Values estimated by a neural network for real and hypothetical materials.

ML-r²SCAN gives hexagonal Ga$_{3}$ZnPu$_{2}$ in P6$_{3}$/mmc a worst-axis resistivity scaling figure of merit ρ$_{0}$ × λ of 28.4 ×10⁻¹⁶ Ω m².

ML-r²SCAN+rVV10 gives InGaS in P4/nmm a single-crystal elastic constant C33 of 72 GPa.

ML-r²SCAN predicts that tetragonal SnFe$_{10}$Al$_{3}$Sc$_{2}$ in I4/mmm has a Fermi-level density of states of 0.647 per eV per atom.

ML-r²SCAN+rVV10 predicts that CoGaAlSe4 in P-1 has an energy advantage of parallel spin alignment over the best alternative arrangement of -39 meV per magnetic atom.

ML-r²SCAN+rVV10 gives SrZn3Ca3 in R-3 an Im ε$_{inter}$ at ħω = 2 eV of 7.8.

ML-r²SCAN predicts that tetragonal Zn$_{2}$Rh$_{4}$CoHf in P4/mmm has a Drude plasma energy (maximum over directions) of 3.03 eV.

ML-r²SCAN+rVV10 predicts that triclinic B$_{6}$H$_{8}$Cl$_{2}$CuN$_{4}$ in P$\bar{1}$ has a net magnetization of 0.001 μB/atom.

ML-r²SCAN predicts that Mg5In2Sn in Immm has a single-crystal elastic constant C44 of 19.6 GPa.